Li2Ta2TeO9 (space group R3c, no. 161) by ML-DFT-r2SCAN => shear modulus 98 GPa
Hf (space group P6_3/mmc, no. 194), single indium impurity atom by ML-DFT-r2SCAN => heat of solution from its element -0.6 eV
Ca2Ti4O9F2 (space group C2/m, no. 12) by ML-DFT-r2SCAN => electronic permittivity 4.4
Sc3AlO6 (space group Cmc21), O vacancy by ML-DFT-HSE06 (remark: further charges may be stable) => transition level above valence band (+1/0) 4.4 eV
MgScF6 (space group Fm-3m, no. 225) by ML-DFT-r2SCAN (remark: without LO-TO splitting) => top optical phonon 564 cm⁻¹
Cmce LaOS(201) on C2/c LiTa3O8(11-1) by ML-r2SCAN+rVV10 with HSE06 band edges => valence offset (film less substrate) 3.3 eV
TiRh (space group Pm-3m), (110) surface by ML-r2SCAN+rVV10 => work function 4.3 eV
bcc W(110)/monoclinic ZnWO4(010) stack by ML-r2SCAN+rVV10 (remark: this method failed a lab check) => work of separation 1.7 J/m²
LaGaOS2 (space group Pca2_1, no. 29) by ML-DFT-HSE06 => electronic permittivity 5.2
Mg2Ge2As3P (space group Cmcm), Al on Ge's site by ML-r2SCAN+rVV10 with HSE06 band edges (remark: further charges may be stable) => transition level above valence band (0/-1) 0.0 eV
wurtz-stannite Cu2ZnSiS4(110)/hexagonal AgCoO2(0001) interface by ML-r2SCAN+rVV10 with HSE06 band edges => valence offset (film less substrate) -0.3 eV
a-Y0.9Tb0.1O1.5/4H-SiC insulator-semiconductor interface by ML-r2SCAN with hybrid band edges (remark: a learned potential made the glass; this method failed a lab check; 4f levels left out) => electron barrier -0.2 eV
Dy2PbTe (space group I4_1/amd, no. 141) by ML-DFT-r2SCAN => plasma frequency 2.1 eV
MgAg2GeS4 (space group P3_221, no. 154) by ML-HSE06+D3 => predicted band gap 2.4 eV
Ba3Si/a-Al2O3 stack by ML-DFT-r2SCAN (remark: a learned potential made the glass; this method failed a lab check) => effective work function 3.2 eV
TiNbO4 (space group P2_1/c, no. 14) by ML-r2SCAN+U => mean electron mass 1.2 electron masses
δ-Ni2Si(001)/orthorhombic K2PtS2(001) stack by ML-r2SCAN+rVV10 (remark: this method failed a lab check) => work of separation 0.7 J/m²
Na3Li3V2O8 (space group Pmn2_1, no. 31) by ML-TASK => predicted band gap 4.9 eV
amorphous Hf24.2Ba5.7Si3.6Al2.1O64.4 by ML-r2SCAN with HSE06's shift (remark: a learned potential made the glass; this method failed a lab check) => predicted Tauc gap 5.6 eV
La4NBrCl4 (space group C2/m, no. 12) by ML-r2SCAN+rVV10 => predicted band gap 0.0 eV
warwickite-type MgGaO(BO3) by ML-r2SCAN, quasi-harmonic to first order => mean linear thermal expansion at 300 K by r2SCAN 9 10⁻⁶/K
film of CoAl(110) on LiAlO2(100) (γ-LiAlO2 type) by ML-r2SCAN+rVV10 (remark: this method failed a lab check) => work of separation 0.5 J/m²
ScTaO4 (space group Pnc2, no. 30), paired Sc-on-Ta and Ta-on-Sc antisites, charge: 0 by ML-DFT-r2SCAN => energy to exchange two nearby atoms 0.7 eV
cubic BaO(100)/orthorhombic CaSO4(100) stack by ML-r2SCAN+rVV10 (remark: this method failed a lab check) => work of separation 0.4 J/m²
Al2SiSe (space group I-42d, no. 122), (102) surface by ML-r2SCAN+rVV10 => surface energy 0.9 J/m²
Zn2Si3O8 (space group Pma2, no. 28) by ML-r2SCAN+U => energy of formation -2.6 eV per atom
Mg2Sc4In2GaIr4 (space group P2, no. 3), (010) surface by ML-RPBE => adsorption energy of O by RPBE -1.4 eV
LuMo4Si2 (space group Cmm2, no. 35), (010) surface by ML-DFT-r2SCAN => work function 3.5 eV
PuPb3 (space group P63/mmc) by ML-DFT-r2SCAN => mean linear thermal expansion at 300 K 20 ppm/K
bilayer HfTiTe4 by ML-r2SCAN+rVV10 (remark: this method failed a lab check) => work of separation 0.34 J/m²
Nb15OsB16 (space group Cmm2, no. 35) by ML-DFT-r2SCAN => plasma frequency 3.3 eV
Zr3AgCu2 (space group P4/mmm, no. 123) by ML-DFT-r2SCAN => plasma frequency 3.8 eV